Formula; Space group; Case; Theory; ΔE_OOH* (r2SCAN) [eV]
BaMnSc2S5; Pnma; (001)-oriented surface; ML-r2SCAN; 3.1